Compound & Method & Remark & Electron barrier height [eV] \\
\hline
film of RhGe on β-Ga2O3(100) & ML-r²SCAN with HSE06 band edges & this method failed a lab check & 0.58 \\
film of ScGa on CdS(0001) & ML-r²SCAN with HSE06 band edges & this method failed a lab check & -0.42 \\